Tl₃P₅O₁₄ (No. 157) | ML-r2SCAN meta-GGA | largest ω_LO among the polar modes: 1321 cm^-1
BVRuO6 (P42nm) | ML-r2SCAN+U shifted to the HSE06 gap | α_dir(589 nm): 20.2 per μm
AuCoGa₂ (No. 38) | ML-r2SCAN meta-GGA | formation energy with SOC: -0.08 eV atom⁻¹
Ag₂Cu₂AlSr₃Ba₉ (No. 139) | ML-r2SCAN meta-GGA | largest principal plasma frequency: 2.13 eV
PdRb₄Si₂O₇ (No. 1) | ML-r2SCAN shifted to the HSE06 gap | static index of refraction (electronic only): 1.64
RuCaBa₃O₆ (No. 167) | ML-r2SCAN shifted to the HSE06 gap | n (E ∥ c, λ = 589 nm): 2.20
MoZn₆VTi₄ (No. 107) | ML-r2SCAN meta-GGA | imaginary part of the interband dielectric function at 3 eV: 17.9
Ti2Ru3Pd (P4/mmm) | ML-r2SCAN meta-GGA | Pugh ratio (K/G): 2.31
niobium pentoxide (No. 194), gallium in an interstitial position | ML-r2SCAN, against HSE06's band edges | depth of the defect's deepest level from the nearer band edge: 0.50 eV
lithium orthotantalate (No. 139) | ML-r2SCAN meta-GGA | density-of-states mass of conduction electrons: 1.03 m_0
Ni₄CsF₁₂ (No. 204) | ML-r2SCAN meta-GGA | E(lowest non-FM order) − E(FM): 7 meV per magnetic atom
C₄₉-TiSi₂ on an AlN(0001) substrate | ML-r2SCAN with HSE06 band edges (remark: this method failed a lab check) | hole barrier height: 3.16 eV
Sr5AgAu (P21/m) | ML-r2SCAN meta-GGA | C12: 14 GPa
Cu₄VSi₇ (No. 181) | ML-r2SCAN meta-GGA | degree of transport spin polarisation: -3 %
Pd(001)/RhSi(110) | ML-r2SCAN+rVV10 | interface distance d_int: 1.36 Å
Cd₃TaMgSrO₈ (No. 160) | ML-r2SCAN meta-GGA | imaginary part of the interband dielectric function at 2 eV: 0.473